Surrogate-model predictions for materials that may not exist (not simulated directly):

Within ML-HSE06 + SOC, the AlAsSb (Sb content 12.5%)/GaAsSb (Sb content 50%) heterojunction, (001) orientation, at the in-plane lattice constant of GaAs (remark: this method failed a lab check) is found to have a conduction band offset (GaAs0.5Sb0.5 relative to AlAs0.875Sb0.125) of 0.18 eV.

In0.25Ga0.75As0.4375P0.5625/AlAs0.5P0.5 on InAs(001) was studied in ML-HSE06 + SOC (remark: this method failed a lab check), where its conduction band offset (AlAs0.5P0.5 relative to In0.25Ga0.75As0.4375P0.5625) equals 0.21 eV.

the InGaP (In content 43.75%)/InGaP (In content 62.5%) heterojunction, (110) orientation, at the in-plane lattice constant of GaP was studied in ML-HSE06 + SOC (remark: this method failed a lab check), where its conduction band offset (In0.625Ga0.375P relative to In0.4375Ga0.5625P) equals -0.12 eV.

the GaAsSb (Sb content 56.25%)/In0.1875Al0.8125As0.5Sb0.5 heterojunction, (001) orientation, at the in-plane lattice constant of In0.75Al0.25P was studied in ML-HSE06 + SOC (remark: this method failed a lab check), where its conduction band offset (In0.1875Al0.8125As0.5Sb0.5 relative to GaAs0.4375Sb0.5625) equals 0.16 eV.